Approximate values from a learned model for real and hypothetical materials (not first-principles results):

F-43m CuCl(110) on Cmce Bi2TeO6(010) was studied in ML-r²SCAN+rVV10 with HSE06 band edges, where its valence band discontinuity ΔE<sub>v</sub> (positive if higher in CuCl) equals 1.83 eV.
an AgScSe<sub>2</sub>(0001)/Na<sub>2</sub>O(111) junction was studied in ML-r²SCAN+rVV10 with HSE06 band edges, where its valence band discontinuity ΔE<sub>v</sub> (positive if higher in AgScSe<sub>2</sub>) equals 1.13 eV.
Within ML-r²SCAN+rVV10 with HSE06 band edges, a SrMoO<sub>4</sub>(001)/KZnF<sub>3</sub>(100) junction is found to have a valence band discontinuity ΔE<sub>v</sub> (positive if higher in SrMoO<sub>4</sub>) of 0.02 eV.
a hexagonal CdSe(10-10)/SrBi<sub>2</sub>Ta<sub>2</sub>O<sub>9</sub>(100) junction was studied in ML-r²SCAN+rVV10 with HSE06 band edges, where its valence band discontinuity ΔE<sub>v</sub> (positive if higher in CdSe) equals 2.02 eV.
Within ML-r²SCAN+rVV10 with HSE06 band edges, a MoSe<sub>2</sub>(0001)/Lu<sub>2</sub>WO<sub>6</sub>(100) junction is found to have a valence band discontinuity ΔE<sub>v</sub> (positive if higher in MoSe<sub>2</sub>) of 2.11 eV.
a Sm<sub>2</sub>O<sub>2</sub>Te(103)/TiO<sub>2</sub>(100) [P4<sub>2</sub>/mnm] junction was studied in ML-r²SCAN+rVV10 with HSE06 band edges (remark: 4f levels left out), where its valence band discontinuity ΔE<sub>v</sub> (positive if higher in Sm<sub>2</sub>O<sub>2</sub>Te) equals 2.61 eV.
Within ML-r²SCAN+rVV10 with HSE06 band edges, an InAs(110)/SiB<sub>3</sub>(110) junction is found to have a valence band discontinuity ΔE<sub>v</sub> (positive if higher in InAs) of 0.53 eV.
Within ML-r²SCAN+rVV10 with HSE06 band edges, a Cu<sub>2</sub>O(111)/BaMg<sub>2</sub>As<sub>2</sub>(0001) junction, fit 2 is found to have a valence band discontinuity ΔE<sub>v</sub> (positive if higher in Cu<sub>2</sub>O) of -0.39 eV.
F-43m AlSb(110) on P-43m Cu3TaTe4(110) was studied in ML-r²SCAN+rVV10 with HSE06 band edges, where its valence band discontinuity ΔE<sub>v</sub> (positive if higher in AlSb) equals 0.25 eV.
a Sc<sub>2</sub>S<sub>3</sub>(001)/CuGaSe<sub>2</sub>(103) junction was studied in ML-r²SCAN+rVV10 with HSE06 band edges, where its valence band discontinuity ΔE<sub>v</sub> (positive if higher in Sc<sub>2</sub>S<sub>3</sub>) equals -0.90 eV.
Within ML-r²SCAN+rVV10 with HSE06 band edges, a BeO(10-10)/monoclinic Ga<sub>2</sub>O<sub>3</sub>(100) junction is found to have a valence band discontinuity ΔE<sub>v</sub> (positive if higher in BeO) of -0.24 eV.
a Sr<sub>2</sub>Si(001)/ScAl<sub>3</sub>N<sub>4</sub>(010) [wurtzite (11-20)] junction was studied in ML-r²SCAN+rVV10 with HSE06 band edges, where its valence band discontinuity ΔE<sub>v</sub> (positive if higher in Sr<sub>2</sub>Si) equals 2.79 eV.